Surrogate-model predictions

monoclinic HfO₂, Cd substitutional on Hf next to an Al substitutional on Hf (Cd_Hf–Al_Hf)
functional: estimated hybrid DFT (HSE06)
remark: shallow levels aren't counted
donor ionization energy (1+/0): 5.14 eV